Rough figures, taken from calculations and perturbed at random.

In the case of the tetragonal AlInP2 (112) [zincblende (110)]/rhombohedral RbTbSe2 (10-11) interface (remark: 4f levels left out), the barrier height for holes going from the film to the substrate from approximate r²SCAN+rVV10 with HSE06 band edges is about 0.79 eV.
Property: W_sep (unrelaxed); system: a crystalline WN/a-HfO2 stack, with 4.5 interfacial O atoms per nm² (remark: a learned potential made the glass); approximate r2SCAN value: about 3.70 J/m^2.
Approximate r²SCAN+rVV10 with HSE06 band edges puts the barrier height for holes going from the bottom layer to the top layer for a BN/Mo0.5W0.5S2 heterobilayer (remark: this method failed a lab check: barrier for holes) at about 0.8 eV.
In the case of a lanthanum–lanthanum defect pair (LaHf–LaHf) in orthorhombic HfO2 (Pca2_1, orthorhombic), the (0/2−) thermodynamic transition level above the valence band edge from approximate r2SCAN is about 0.5 eV.
Based on approximate r2SCAN, the segregation energy from bulk In0.5Ga0.5P for Ge in place of Al, Ga or In at the interface of In0.5Al0.5P on In0.5Ga0.5P(001) (0.78×10¹⁴ per cm²) is estimated at about -0.02 eV.
For a system consisting of a tin–germanium defect pair (SnIn–GeIn) in bixbyite In2O3 (Ia-3, cubic), the approximate HSE06 pairing energy for neutral pair from neutral constituents (positive means attraction) is about -0.7 eV.
Q: What is the approximate r2SCAN segregation free energy at grain boundaries (ΔF_seg) for B solute in hcp Co at 500 K? A: about -0.9 eV.
When the sulvanite-type Cu3VSe4 (110)/tetragonal CdZnTe2 (100) [zincblende (110)] interface is treated with approximate r²SCAN+rVV10 with HSE06 band edges, the barrier height for holes going from the film to the substrate is about 0.3 eV.
Modelling orthorhombic ZrSi (010) grown on cubic Cu3Au (100) with approximate r²SCAN+rVV10, one finds that the interfacial work of separation is about 4.29 J/m^2.
